# Neural-network predictions for known or invented materials (not simulated directly)

We ran ML-DFT-r2SCAN on AgFSrTe (space group P4/nmm) and found that its static dielectric constant is 13.8. When Ba2Ga2O9Zr2 (space group I41/amd) is calculated with ML-DFT-r2SCAN, the static dielectric constant is 18.1. When Ca2Li3O9V3 (space group P21) is calculated with ML-r2SCAN and PBEsol+U, the static dielectric constant is 24.4. We ran ML-r2SCAN+U and HSE06 on Cu2O3V (space group P2/c) and found that its static dielectric constant is 17.5.